These calculated values have been blurred a little, so none is exact

β-Ga2O3, Cl–N complex (ClO–NO) by approximate DFT-HSE06 (remark: Cl_O–N_O(+4) may not be converged) → transition level above valence band (+4/+2) 0.23 eV
θ-Al2O3 (space group C2/m), F–N complex (FO–NO) by approximate DFT-HSE06 → transition level above valence band (+2/+1) 1.22 eV
HfO4Si (space group I41/amd), Ti–Y complex (TiHf–YHf) by approximate DFT-HSE06 → transition level above valence band (0/-1) 0.36 eV
monoclinic HfO2 (space group P21/c), Lu on Hf's site next to a vacancy of O by approximate DFT-HSE06 → transition level above valence band (0/-1) 4.76 eV
ordered Hf0.5Zr0.5O2 (space group Pc), vacancy–H complex (V_O–H_i), ordered alloy by approximate DFT-HSE06 (remark: the atom fills the vacancy) → transition level above valence band (+1/-1) 4.62 eV
BN (space group F-43m), N vacancy by approximate DFT-HSE06 (remark: v_N can rearrange into a lower defect) → transition level above valence band (+3/+2) 0.39 eV
wurtzite AlN (space group P63mc), O on N's site next to a vacancy of N by approximate DFT-HSE06 → transition level above valence band (+2/+1) 3.68 eV
4H-SiC (space group P63mc), interstitial H next to interstitial O by approximate DFT-HSE06 (remark: at or just beyond a band edge in HSE06) → transition level above valence band (-1/-3) 3.55 eV